Surrogate-model predictions

- ZrO2 (P42/nmc), Pd migration by the interstitial mechanism, tetragonal, charge 0: estimated r2SCAN migration barrier 1.35 eV
- BeO (P63mc), +2 state of Ta_i, wurtzite: ML-predicted r2SCAN activation energy for migration 1.76 eV
- hexagonal La2O3, -4 state of the Cu_La–V_La complex: ML-predicted HSE06 rate-limiting migration barrier 1.62 eV
- TiO2, interstitially diffusing Co in charge state 0, anatase: ML-estimated r2SCAN migration barrier 0.67 eV
- 3C-carborundum, vanadium hopping between interstitial positions, q = +3: estimated HSE06 migration barrier 2.96 eV
- β-Ga2O3, Lu_Ga-V_Ga pair, q = -3: ML-HSE06 migration barrier 2.26 eV
- wurtzite ZnO, Zn-site Ba with an adjacent Zn vacancy with charge -2: estimated r2SCAN hopping barrier for long-range diffusion 1.55 eV
- Sc2O3 (Ia-3), interstitial Pd atom, q = +2, bixbyite: ML-estimated HSE06 migration barrier 1.93 eV
- silicon, diffusing W interstitials [+1]: estimated r2SCAN rate-limiting migration barrier 1.66 eV
- Si2N2O, interstitial Co atoms in the +2 charge state, orthorhombic: ML-predicted r2SCAN migration barrier 0.47 eV
- CaF2, Ta_Ca–V_Ca complex with charge -2, fluorite-type: surrogate HSE06 migration barrier 2.51 eV
- BAs (F-43m), C hopping via vacancies, zinc-blende, on B's site, paired with a vacancy of B, charge -2: ML-predicted r2SCAN migration barrier 3.4 eV
- HfO2 (P21/c), In migration by the interstitial mechanism, monoclinic, charge +3: ML-r2SCAN migration barrier 2.36 eV
- SnO, interstitial Pt atoms carrying total charge 0, tetragonal: ML-r2SCAN migration enthalpy 0.85 eV
- BN (P63/mmc), interstitial Cr diffusion, hexagonal, charge +3: surrogate HSE06 migration barrier 0.9 eV
- zinc-blende GaP, S on interstitial sites carrying total charge 0: ML-predicted r2SCAN migration energy 1.01 eV